A fitted model's guesses for real and hypothetical materials (not simulated directly):

ML-r2SCAN+rVV10 on a learned potential's paths run on Sb2Se3 (space group R-3m), Se migration by the vacancy mechanism, charge: -2, path: the easiest finished: migration barrier Em = 0.7 eV
ML-r2SCAN on a learned potential's paths run on TiCuO3 (space group R-3), Cu diffusion via vacancies, ion charge: 2, path: the easiest finished: migration barrier Em = 1.1 eV